Calculated results with some random noise added

| Compound | Space group | System | Functional | Result |
|---|---|---|---|---|
| alpha-Al₂O₃ | - | vacancy–Mg defect pair (V_{O}–Mg_{Al}) | approximate hybrid DFT (HSE06) | binding energy E_b (energy cost of separating the pair) for E_F at the VBM 0.52 eV |
| diamond cubic Si | Fd-3m | Se on Si's site next to Sn on Si's site | approximate hybrid DFT (HSE06) | binding energy E_b (energy cost of separating the pair) for Se_{Si}•• + Sn_{Si}× → (Se_{Si}-Sn_{Si})•• 0.39 eV |
| InGaZnO4 | P2/m | Al on Ga's site next to Al on Ga's site, an ordered alloy | approximate hybrid DFT (HSE06) | binding energy E_b (energy cost of separating the pair) for Al_{Ga}× + Al_{Ga}× → (Al_{Ga}-Al_{Ga})× -0.52 eV |
| wurtzite GaN | - | Li–F defect pair (Li_{Ga}–F_{N}) | approximate hybrid DFT (HSE06) | binding energy E_b (energy cost of separating the pair) for F_{N}•• + Li_{Ga}′ → (F_{N}-Li_{Ga})• 1.9 eV |
| beta-Ga₂O₃ | C2/m, #12 | vacancy–Be defect pair (V_{O}–Be_{Ga}) | approximate hybrid DFT (HSE06) | binding energy E_b (energy cost of separating the pair) for neutral defects 1.68 eV |
| 2H-WS₂ | - | O–Cl defect pair (O_{S}–Cl_{S}) | approximate hybrid DFT (HSE06) | binding energy E_b (energy cost of separating the pair) for neutral defects 0.68 eV |
| w-AlN | - | vacancy–Y defect pair (V_{N}–Y_{Al}) | approximate hybrid DFT (HSE06) | binding energy E_b (energy cost of separating the pair) for Y_{Al}× + V_{N}× → (Y_{Al}-V_{N})× 1.07 eV |
| o-HfO₂ | Pca2₁, #29 | Ti–C defect pair (Ti_{Hf}–C_{O}) | approximate hybrid DFT (HSE06) | binding energy E_b (energy cost of separating the pair) for E_F at the CBM -1.24 eV |
| hafnon (HfSiO₄) | - | H–B defect pair (Hᵢ–B_{Si}) | approximate hybrid DFT (HSE06) | binding energy E_b (energy cost of separating the pair) for E_F at the VBM -0.2 eV |
| cubic diamond (C) | - | B–Al defect pair (B_{C}–Al_{C}) | approximate hybrid DFT (HSE06) | binding energy E_b (energy cost of separating the pair) for neutral defects 1.57 eV |
| anatase TiO2 | I41/amd | Al on Ti's site next to Nb on Ti's site | approximate hybrid DFT (HSE06) | binding energy E_b (energy cost of separating the pair) for Al_{Ti}′ + Nb_{Ti}• → (Al_{Ti}-Nb_{Ti})× -0.28 eV |
| ordered Hf₀.₅Zr₀.₅O₂ | Pc, #7 | Sr–Sc defect pair (Sr_{Hf}–Sc_{Hf}), an ordered alloy | approximate hybrid DFT (HSE06) | binding energy E_b (energy cost of separating the pair) for Sc_{Hf}× + Sr_{Hf}× → (Sc_{Hf}-Sr_{Hf})× 0.65 eV |